Estimates from a network trained on simulations for real and hypothetical materials

formula, space group, theory, result
Ba2 Bi3 F6 Pb4, "Ibam, no. 72", ML-DFT (r2SCAN), imaginary part of the dielectric function at 633 nm 11.3
Au12 C2 Hf1 Y4 Zr5, "P6/mmm, no. 191", ML-DFT (r2SCAN), absorptive part of the interband relative permittivity at 3 eV 9.7